# Machine-learning estimates for materials that may not exist (not calculations)

Crystal & Symmetry & Theory & IR intensity of the most intense mode [km/mol] \\
\hline
orthorhombic Ca2ZnSb2 & Cmc21 & ML-r2SCAN+rVV10 and r2SCAN & 383 \\
cubic Ga7AlP8 & F-43m & ML-r2SCAN+rVV10 and r2SCAN & 3104 \\
rhombohedral Ca3FeRhS6 & R-3c & ML-r2SCAN+U and HSE06 & 1112 \\
orthorhombic Au2(TeO3)2(TeO4) & Ama2 & ML-r2SCAN+rVV10 and r2SCAN & 2148 \\